Rough figures, taken from calculations and perturbed at random

AlN (aluminum nitride), diffusion of the Sc_{Al}-V_{Al} complex, q=-3 | approximate r2SCAN | migration barrier in the (0 0 1) plane: 2.11 eV
GaAs (gallium arsenide), Mo diffusing interstitially, q=+2, unpaired electrons: 2 | approximate r2SCAN (remark: If the spin changes on the way, to 4 unpaired electrons, the barrier in r2SCAN could be as low as 1.17 eV; If the spin changes on the way, to 4 unpaired electrons, the barrier in HSE06 could be as low as 1.20 eV) | 3D migration barrier: 1.73 eV